Estimated by a model fitted to DFT

formula	functional	remark	work of separation [J/m²]
MnPt (110) on top of MnIr (110)	ML-estimated r2SCAN+rVV10	-	4.84
Sn (100) on top of Li₂S (110)	ML-estimated r2SCAN+rVV10	this method failed a lab check: work of separation	0.49
Fd-3m LaMg2(111) on R-3 MgPSe3(0001)	ML-estimated r2SCAN+rVV10	this method failed a lab check: work of separation	2.33
SrZn₂P₂ (0001) on top of CrGeTe₃ (0001)	ML-estimated r2SCAN+rVV10	-	0.56
P63/mmc Lu(0001) on Fm-3m K2S(111)	ML-estimated r2SCAN+rVV10	this method failed a lab check: work of separation	0.48
FeRh (100) on top of CdSnAs₂ (100)	ML-estimated r2SCAN+rVV10	this method failed a lab check: work of separation	1.99
Pb (111) on top of KHoS₂ (0001)	ML-estimated r2SCAN+rVV10	this method failed a lab check: work of separation	0.21
TaTe₄ (100) on top of TiRu (100)	ML-estimated r2SCAN+rVV10	-	2.87
Pnma Pt3Ge2(001) on P21/c Ba2Bi2O5(100)	ML-estimated r2SCAN+rVV10	this method failed a lab check: work of separation	0.95
Pm-3m NdCd(110) on P-3m1 MgBr2(0001)	ML-estimated r2SCAN+rVV10	this method failed a lab check: work of separation	0.32
YPt₃ (110) on top of InN (112̄0)	ML-estimated r2SCAN+rVV10	this method failed a lab check: work of separation	2.52
RuGa₂ (111) on top of AlAs (110)	ML-estimated r2SCAN+rVV10	-	1.31
NiSb₂ (010) on top of Ba₄Sb₂O (101)	ML-estimated r2SCAN+rVV10	this method failed a lab check: work of separation	0.95
HoTl (111) on top of ScB₂ (112̄0)	ML-estimated r2SCAN+rVV10	-	2.75
YGa₂ (112̄0) on top of hexagonal NbN (101̄2)	ML-estimated r2SCAN+rVV10	-	2.82
Ba₂MgWO₆ (100) on top of Sr₃Sn₂O₇ (100)	ML-estimated r2SCAN+rVV10	-	2.68
Immm V3B4(001) on Fd-3m LiZn(100)	ML-estimated r2SCAN+rVV10	-	3.55
HfO₂ (111) (baddeleyite type)/Pt (001) interface	ML-estimated r2SCAN+rVV10	this method failed a lab check: a work of adhesion's change between two substrates	1.3
Cu₃Au (100) on top of Mg₃NF₃ (100)	ML-estimated r2SCAN+rVV10	this method failed a lab check: work of separation	1.31
hexagonal Co (101̄1) on top of RuP₂ (010)	ML-estimated r2SCAN+rVV10	this method failed a lab check: work of separation	3.45
W₂B (001) on top of InGaO₃ (0001)	ML-estimated r2SCAN+rVV10	this method failed a lab check: work of separation	3.15
molybdenum disilicide-type WSi₂ (001)/Ta (110) interface	ML-estimated r2SCAN+rVV10	this method has passed no lab check, and failed one on pairs that react	4.6
VIr₃ (100) on top of Ba₂NF (101̄4)	ML-estimated r2SCAN+rVV10	this method failed a lab check: work of separation	2.22
CrB (010) on top of BaSe (100)	ML-estimated r2SCAN+rVV10	this method failed a lab check: work of separation	1.32
ZnAl₂O₄ (100) on top of BaTe₃ (001)	ML-estimated r2SCAN+rVV10	-	1.2
I4/mmm WSi2(001) on P63/mmc Ti2GaN(0001)	ML-estimated r2SCAN+rVV10	-	4.77
Ni₃S₂ (101̄1) on top of TiRu (100)	ML-estimated r2SCAN+rVV10	-	3.66
TaMoN (001) on top of LaGa₂ (0001)	ML-estimated r2SCAN+rVV10	-	1.84
ScSb (100) on top of Sr₂Nb₂O₇ (010)	ML-estimated r2SCAN+rVV10	this method failed a lab check: work of separation	0.52
Nb₃Sn (100) on top of Au (111)	ML-estimated r2SCAN+rVV10	-	3.15
Mo₃Ga (110) on top of Ca₃SnO (110)	ML-estimated r2SCAN+rVV10	this method failed a lab check: work of separation	2.3
PaAs₂ (001) on top of ZrRh₃ (111)	ML-estimated r2SCAN+rVV10	-	3.16